Estimated by a model fitted to DFT

formula, case, theory, remark, position of the +1/0 level above the VBM [eV]
2H-AlN, Ga on Al's site next to Nb on Al's site, ML-HSE06, shallow levels aren't counted, 3.85